Formula & Space group & System & Method & Remark & Result \\
\hline
a-ZnO–In$_2$O$_3$–Bi$_2$O$_3$ (77.3 mol% ZnO, 20.2 mol% In$_2$O$_3$, 2.5 mol% Bi$_2$O$_3$) & - & - & ML-r²SCAN+rVV10 & a learned potential made the glass & mass per unit volume 6.3 g/cm³ \\
InIr$_2$Sc$_6$ & Immm & - & ML-r2SCAN meta-GGA & - & modulus of rigidity (G) 36 GPa \\
Mn$_{13}$LuCaSi$_2$Ge$_2$ & P$\bar{4}$2$_1$m & - & ML-r2SCAN meta-GGA & - & plasma frequency 1.6 eV \\
Ca3Sb2O & Cmcm & - & ML-HSE06 hybrid DFT & - & predicted energy band gap 0.0 eV \\
InBi$_3$O$_6$ & Cmc2$_1$ & (110) surface plane & an ML model of the study of adsorption in HSE06 (starting from r²SCAN's structures) & - & adsorption energy E$_{ads}$ of OH calculated with the HSE06 hybrid functional 1.6 eV \\
CsRb2KV2O7 & C2/m & - & ML-HSE06 hybrid DFT & - & predicted energy band gap 5.2 eV \\
CuPd(110) on lanthanum indate (010) & - & - & ML-r²SCAN+rVV10 & this method failed a lab check & W$_{sep}$ 2.0 J m-2 \\
a-Al$_2$O$_3$–SiO$_2$–SrO (61.3 mol% Al$_2$O$_3$, 19.4 mol% SiO$_2$, 19.4 mol% SrO) & - & - & ML-HSE06 hybrid DFT & a learned potential made the glass & predicted gap with tail states 5.2 eV \\
aluminum(001) on tetragonal zirconia-structured zirconia(101) & - & - & ML-r²SCAN+rVV10 with HSE06 band edges & - & n-type barrier height 1.2 eV \\
film of YCu$_2$ on diamond(001) & - & - & ML-r2SCAN meta-GGA & - & interfacial energy γ 3.3 J m-2 \\
a-Si$_{31}$B$_{46}$C$_{16}$O$_7$ (at.%, 2.024 g/cc) & - & - & ML-r²SCAN+rVV10 & a learned potential made the glass & E 129 GPa \\
Ca$_2$ZnN$_2$(001) [I4/mmm] covered by calcium sulfate (010) [Cmcm] & - & - & ML-r²SCAN+rVV10 & this method failed a lab check & W$_{sep}$ 0.5 J m-2 \\
Na3AlAg3As3 & P2/c & - & ML-r2SCAN meta-GGA & - & average LTC at 300 K excluding isotope scattering, from r2SCAN Boltzmann transport calculations 0.6 W/(m·K) \\
YZn$_2$AgO$_4$ & I$\bar{4}$2m & - & ML-r2SCAN meta-GGA & - & average LTC at 300 K excluding isotope scattering, from r2SCAN Boltzmann transport calculations 3 W/(m·K) \\
Zr$_2$MnSe$_4$ & C2/m & (101) surface plane & ML-r2SCAN meta-GGA & - & surface energy 0.4 J m-2 \\
In$_2$CaN$_2$ & R$\bar{3}$m & V$_\text{N}^{0}$ defect, N-rich & ML-r2SCAN meta-GGA & - & E$_{form}$ 1.7 eV \\
film of LaIr$_5$ on zinc oxide (10$\bar{1}$0) & - & - & ML-r²SCAN with HSE06 band edges & this method failed a lab check & n-type barrier height -0.2 eV \\
PtCo & P2$_1$/m & (100) surface plane & ML-r2SCAN meta-GGA & - & surface energy 1.9 J m-2 \\
Ba7Sc2Se6F8 & C2/m & neutral Sc vacancy, Sc-rich & ML-r2SCAN meta-GGA & - & E$_{form}$ 8.5 eV \\
Sc$_4$Ca$_2$SrBa$_{12}$ & R$\bar{3}$ & - & ML-DFT-LDA & - & bulk modulus B 14 GPa \\
Ba$_3$SbO$_6$ & R$\bar{3}$ & (10$\bar{1}$0) surface plane & ML-r2SCAN meta-GGA & - & surface energy 0.5 J m-2 \\
a-C$_{70}$H$_9$N$_6$Si$_{15}$ (2.363 g/cc) & - & - & ML-r²SCAN+rVV10 & a learned potential made the glass & E 214 GPa \\
chromium(110) on titanium monosilicide (210) & - & - & ML-r²SCAN+rVV10 & this method failed a lab check & W$_{sep}$ 3.7 J m-2 \\
calcium monophosphide (10$\bar{1}$0) [P$\bar{6}$2m] contacted by zirconium disilicide (010) [Cmcm] & - & - & ML-r²SCAN+rVV10 with HSE06 band edges & this method failed a lab check & n-type barrier height 0.3 eV \\